ML estimates:

rhombohedral K2PtW3O12 [R-3m] by ML-r²SCAN -> mh* along c 1.89 m_0